Machine-learning estimates for known or invented materials:

[ML-r²SCAN with HSE06 band edges] Au₂Bi in contact with 3C-SiC(110) (remark: this method failed a lab check): electron barrier height = 0.50 eV
[ML-r²SCAN with HSE06 band edges] ZrVSi on 6H-SiC(000-1) (remark: this method failed a lab check): electron barrier height = 1.79 eV
[ML-r²SCAN with HSE06 band edges] Er3Si5 on c-BN(110) (remark: this method failed a lab check; 4f levels left out): electron barrier height = 2.63 eV
[ML-r²SCAN with HSE06 band edges] Ni₃Ge in contact with β-Ga₂O₃(2̄01) (remark: this method failed a lab check): electron barrier height = 0.65 eV
[ML-r²SCAN with HSE06 band edges] ScAu in contact with InP(110) (remark: this method failed a lab check): electron barrier height = 0.16 eV
[ML-r²SCAN with HSE06 band edges] ZrCu₅ in contact with InAlAs₂(001) (remark: this method failed a lab check): electron barrier height = 0.43 eV
[ML-r²SCAN with HSE06 band edges] CuAl in contact with diamond(110) (remark: this method failed a lab check): electron barrier height = 4.40 eV
[ML-r²SCAN with HSE06 band edges] Zr₂Ni in contact with diamond(100) (remark: this method failed a lab check): electron barrier height = 4.04 eV
[ML-r²SCAN with HSE06 band edges] TiCu₂Al in contact with InGaAs₂(001) (remark: this method failed a lab check): electron barrier height = -0.23 eV
[ML-r²SCAN with HSE06 band edges] ErS on diamond(111) (remark: this method failed a lab check; 4f levels left out): electron barrier height = 4.31 eV
[ML-r²SCAN with HSE06 band edges] RuGa in contact with AlP(001) (remark: this method failed a lab check): electron barrier height = 0.81 eV
[ML-r²SCAN with HSE06 band edges] MgCu₂ in contact with In₂AsP(110) (remark: this method failed a lab check): electron barrier height = -0.16 eV
[ML-r²SCAN with HSE06 band edges] NbB in contact with diamond(111) (remark: this method failed a lab check): electron barrier height = 4.26 eV
[ML-r²SCAN with HSE06 band edges] TiCr₂ in contact with CdZnTe₂(001) (remark: this method failed a lab check): electron barrier height = 0.76 eV
[ML-r²SCAN with HSE06 band edges] ScGe in contact with diamond(100) (remark: this method failed a lab check): electron barrier height = 4.04 eV
[ML-r²SCAN with HSE06 band edges] TiNi in contact with Ge(100) (remark: this method failed a lab check): electron barrier height = 0.43 eV
[ML-r²SCAN with HSE06 band edges] ErS on AlAs(001) (remark: this method failed a lab check; 4f levels left out): electron barrier height = 1.08 eV
[ML-r²SCAN with HSE06 band edges] Ca₅Si₃ in contact with CdS(0001̄) (remark: this method failed a lab check): electron barrier height = 0.00 eV
[ML-r²SCAN with HSE06 band edges] Sc2Pt on ZnO(000-1) (remark: this method failed a lab check): electron barrier height = -0.08 eV
[ML-r²SCAN with HSE06 band edges] Mo₅Si₃ in contact with GaSb(100) (remark: this method failed a lab check): electron barrier height = 0.42 eV
[ML-r²SCAN with HSE06 band edges] CoAs in contact with c-BN(110) (remark: this method failed a lab check): electron barrier height = 2.93 eV
[ML-r²SCAN with HSE06 band edges] CoGa₃ in contact with c-BN(001) (remark: this method failed a lab check): electron barrier height = 3.19 eV
[ML-r²SCAN with HSE06 band edges] GdB2 on H-terminated diamond(001) (remark: this method failed a lab check; 4f levels left out): electron barrier height = 3.84 eV
[ML-r²SCAN with HSE06 band edges] Re₂P in contact with H-terminated diamond(100) (remark: this method failed a lab check): electron barrier height = 4.91 eV